Estimated by a model fitted to DFT

Formula	Symmetry	System	Functional	Remark	Result
alpha-aluminum(III) oxide	-	(Ge(Al) + Cu(Al)) complex	estimated HSE06	shallow levels aren't counted	(2+/+) defect level below the bottom of the conduction band 7.9 eV
HfO2	Pca21	Lu on Hf's site next to interstitial Li	ML-HSE06	shallow levels aren't counted	(0/2−) defect level below the bottom of the conduction band 0.47 eV
diamond cubic Si	Fd-3m	Ge on Si's site next to W on Si's site	ML-estimated HSE06	shallow levels aren't counted	(2+/+) defect level below the bottom of the conduction band 0.5 eV
monoclinic zirconium(IV) oxide	-	(W(Zr) + Ag(Zr)) complex	estimated HSE06	shallow levels aren't counted	(−/2−) defect level below the bottom of the conduction band 1.61 eV